{"formula": "Ba2RhIn", "sg": "R3m", "xc": "ML-r2SCAN+rVV10", "imaginary dielectric function ε2 (interband only) at 3 eV": 5.87}
{"formula": "Ge5AsS4", "sg": "I4", "xc": "ML-r2SCAN+rVV10", "imaginary dielectric function ε2 (interband only) at 3 eV": 21.5}
{"formula": "Sc12Fe6Te", "sg": "P-43n", "xc": "ML-r2SCAN meta-GGA", "imaginary dielectric function ε2 (interband only) at 3 eV": 14.2}
{"formula": "In2Bi", "sg": "Immm", "xc": "ML-r2SCAN+rVV10", "imaginary dielectric function ε2 (interband only) at 3 eV": 9.4}
{"formula": "MgIn4Rh5", "sg": "P4/mmm", "xc": "ML-r2SCAN meta-GGA", "imaginary dielectric function ε2 (interband only) at 3 eV": 9.7}
{"formula": "ZrNi7Se2", "sg": "I4/mmm", "xc": "ML-r2SCAN meta-GGA", "imaginary dielectric function ε2 (interband only) at 3 eV": 12.2}
{"formula": "Tb6Al3Si", "sg": "I4/mcm", "xc": "ML-r2SCAN meta-GGA", "imaginary dielectric function ε2 (interband only) at 3 eV": 10.3}
{"formula": "Sr2AgZn4Ga3", "sg": "P-4m2", "xc": "ML-r2SCAN meta-GGA", "imaginary dielectric function ε2 (interband only) at 3 eV": 10.0}
{"formula": "Pu3Pb", "sg": "Pm-3m", "xc": "ML-r2SCAN meta-GGA", "imaginary dielectric function ε2 (interband only) at 3 eV": 14.0}
{"formula": "LiCaZn12AsPd3", "sg": "P21/m", "xc": "ML-r2SCAN meta-GGA", "imaginary dielectric function ε2 (interband only) at 3 eV": 12.1}
{"formula": "V2ZrSi", "sg": "Cmcm", "xc": "ML-r2SCAN meta-GGA", "imaginary dielectric function ε2 (interband only) at 3 eV": 17.0}
{"formula": "Zn5Cr20Ga3B10Au2", "sg": "P4mm", "xc": "ML-r2SCAN meta-GGA", "imaginary dielectric function ε2 (interband only) at 3 eV": 18.3}